Estimates for ideal, clean interfaces

crystal  method  remark  work of separation W_sep [J m⁻²]
Cd(0001) with a TiN(100) overlayer  ML-r²SCAN+rVV10  -  0.86
Ru(10-10) with an Yb(100) overlayer  ML-r²SCAN+rVV10  -  3.09
V5Si3(101) with a Ru(0001) overlayer  ML-r²SCAN+rVV10  -  5.38
Mg4Nb2O9(0001) with a Zr2InN(0001) overlayer  ML-r²SCAN+rVV10  this method failed a lab check: work of separation  0.84
Rb2S(110) with a MoN(10-10) overlayer  ML-r²SCAN+rVV10  this method failed a lab check: work of separation  0.85
tetragonal YSi2(001) with a SrAg5(10-10) overlayer  ML-r²SCAN+rVV10  -  1.8
ZnTe(100) with a Mg3Sb2(10-11) overlayer  ML-r²SCAN+rVV10  -  0.59
Im-3m V(100) on R-3m HgIn(10-14)  ML-r²SCAN+rVV10  -  2.7
BaI2(100) with an InPO4(011) overlayer  ML-r²SCAN+rVV10  -  1.14
LuRh2(100) with a NiSb2(010) overlayer  ML-r²SCAN+rVV10  -  3.05
CoSi(110) with a TiAl(001) overlayer  ML-r²SCAN+rVV10  -  4.19
Cu(111) on HfSi(111) (FeB structure)  ML-r²SCAN+rVV10  this method has passed no lab check, and failed one on pairs that react  2.94
TaB(010) with an In(101) overlayer  ML-r²SCAN+rVV10  -  3.23
YNbO4(22-1) with an Ag2ZnSiS4(010) overlayer  ML-r²SCAN+rVV10  -  0.92
B6As(0001) with a hexagonal GaN(10-10) overlayer  ML-r²SCAN+rVV10  -  3.67
SrGa4(112) with a HfN(100) overlayer  ML-r²SCAN+rVV10  -  1.81